ML-r²SCAN predicts that AlPt2GdGe (space group P4/nmm) has an estimated band gap of 0.0 eV.
ML-r2SCAN+U predicts that WV2AlTi4LiO14 (space group P-1) has a hole mass of 12 m_e.
ML-r2SCAN+rVV10 predicts that a (112) slab of SrP6N12H4 (space group Cmce) (from the bulk band edges) has an ionization energy of 6.4 eV.
an ML model of a learned potential predicts that non-crystalline SiYOxNy (Si:Y = 51:49, O:N = 65:35) has a density of 4.1 g/cm³.
ML-r2SCAN+rVV10 predicts that amorphous Ga52Sn35Zn13 oxide (remark: a learned potential made the glass) has a formation energy of -1.9 eV/atom.
ML-r2SCAN+rVV10 and HSE06 gives YbO2H2Cl (space group P21/m) a static dielectric constant of 10.
ML-HSE06 predicts that Cs2MgVCl6 (space group P-3m1) has an estimated band gap of 4.4 eV.
ML-PBEsol + SOC gives SnZnLa6 (space group Pm-3n) a phonon-limited resistivity at 300 K of 105 μΩ cm.
ML-r²SCAN gives a dilute Hf dopant in Cr (space group Im-3m) a heat of solution from its element of 1.4 eV.
ML-r2SCAN+rVV10 predicts that a film of CrB(021) on InS(010), coincidence cell 3 (remark: this method failed a lab check) has a work of separation of 2.8 J/m².
ML-r2SCAN+rVV10 predicts that ordered Mg1.5Zn1.5Mo0.5W0.5O6 (space group C2/c) has a bulk modulus of 144 GPa.
ML-r²SCAN gives RaIrAu4 (space group Pmma) a shear modulus of 27 GPa.
an ML model of the study of a defect (r2SCAN, against HSE06's band edges) gives a F_i center in Sn3Mg2O8 (space group P63mc) (remark: further charges may be stable) a defect's formation energy in mid-gap, under the growth that favours it of 2.6 eV.
ML-r²SCAN predicts that IrNiCr4 (space group F-43m) has an estimated band gap of 0.0 eV.
ML-r2SCAN+rVV10 predicts that a (10-10) slab of Ga7Pd9Y3Ba2 (space group P-6) has a surface energy of 1.2 J/m2.
ML-r²SCAN gives non-crystalline Sr0.53Hf0.47O1.47 (remark: a learned potential made the glass) a static dielectric constant of 15.